* BaAgAsSe3 in P21/m: ML-r²SCAN+rVV10 atomization energy per atom with SOC 3.57 eV per atom
* Al₂SnGe₂Rh₄O₃ in Cm, no. 8: ML-r²SCAN atomization energy per atom with SOC 5.30 eV per atom
* Ce₉Ti₂Se₉O₇ in P2₁2₁2₁, no. 19: ML-r²SCAN atomization energy per atom with SOC 5.94 eV per atom
* Ca₂Zn₁₃Cu₂Au₁₅ intermetallic in P-3m1, no. 164: ML-r²SCAN atomization energy per atom with SOC 2.95 eV per atom